Approximate values from a learned model for known or invented materials.

With ML-r²SCAN shifted to the HSE06 gap, we obtain for Mg6Sn2Ge (Immm) a Δn (long-wavelength limit) of 0.0159. With ML-r²SCAN+U+rVV10 shifted to the HSE06 gap, we obtain for trigonal TlYMnI6 (P312) a Δn (long-wavelength limit) of 0.029. With ML-r²SCAN+rVV10 shifted to the HSE06 gap, we obtain for monoclinic Na4Ba2SnP4 (Cc) a Δn (long-wavelength limit) of 0.046. With ML-r²SCAN+U shifted to the HSE06 gap, we obtain for triclinic In2Cr3F8 (P-1) a Δn (long-wavelength limit) of 0.255. Calculations on monoclinic C14F12Br2Te2 (C2/c) with ML-r²SCAN+rVV10 shifted to the HSE06 gap yield a Δn (long-wavelength limit) of 0.58. With ML-r²SCAN+U+rVV10 shifted to the HSE06 gap, we obtain for Mo3SO8 (C2/m) a Δn (long-wavelength limit) of 0.36. Calculations on Rb6SrF8 (R-3) with ML-r²SCAN shifted to the HSE06 gap yield a Δn (long-wavelength limit) of 0.0012. Calculations on tetragonal thorium tellurite (I-42m) with ML-r²SCAN+rVV10 shifted to the HSE06 gap yield a Δn (long-wavelength limit) of 0.093. Calculations on orthorhombic FeMgTe4 (Pnnm) with ML-r²SCAN shifted to the HSE06 gap yield a Δn (long-wavelength limit) of 0.62. With ML-r²SCAN+rVV10 shifted to the HSE06 gap, we obtain for trigonal Cs2YScTe4 (P31m) a Δn (long-wavelength limit) of 0.161. Calculations on orthorhombic CsPuAlAg4Se6 (Cmce) with ML-r²SCAN+rVV10 shifted to the HSE06 gap yield a Δn (long-wavelength limit) of 0.248. Calculations on trigonal Ra2BaTe3 (P-3m1) with ML-r²SCAN+rVV10 shifted to the HSE06 gap yield a Δn (long-wavelength limit) of 0.0068. With ML-r²SCAN shifted to the HSE06 gap, we obtain for Na2[Al(OH)4]Cl (P4/nmm) a Δn (long-wavelength limit) of 0.0058. With ML-r²SCAN+U shifted to the HSE06 gap, we obtain for orthorhombic NiFeAlO4 (Imma) a Δn (long-wavelength limit) of 0.045. Calculations on tetragonal Cs2MoO2F4 (I4/mmm) with ML-r²SCAN+rVV10 shifted to the HSE06 gap yield a Δn (long-wavelength limit) of 0.31. Calculations on KLiSe (Pnma) with ML-r²SCAN+rVV10 shifted to the HSE06 gap yield a Δn (long-wavelength limit) of 0.0177. Calculations on LaCrF5 (C2/c) with ML-r²SCAN+U shifted to the HSE06 gap yield a Δn (long-wavelength limit) of 0.0244. Calculations on rhombohedral Na2TlAl3F12 (R-3m) with ML-r²SCAN shifted to the HSE06 gap yield a Δn (long-wavelength limit) of 0.0088. With ML-r²SCAN+rVV10 shifted to the HSE06 gap, we obtain for tetragonal Ba2InO3At (P4/nmm) a Δn (long-wavelength limit) of 0.0258. Calculations on triclinic C17H18ClNO (P-1) with ML-r²SCAN+rVV10 shifted to the HSE06 gap yield a Δn (long-wavelength limit) of 0.30. Calculations on orthorhombic Zn2VO(SO4)2 (P2_12_12_1) with ML-r²SCAN+U shifted to the HSE06 gap yield a Δn (long-wavelength limit) of 0.044. Calculations on rhombohedral TlInBrI (R3m) with ML-r²SCAN+rVV10 shifted to the HSE06 gap yield a Δn (long-wavelength limit) of 0.036. With ML-r²SCAN+U shifted to the HSE06 gap, we obtain for orthorhombic Ga2CrO5 (Cmcm) a Δn (long-wavelength limit) of 0.161. Calculations on Ba4Te3S (Cmmm) with ML-r²SCAN+rVV10 shifted to the HSE06 gap yield a Δn (long-wavelength limit) of 0.0029.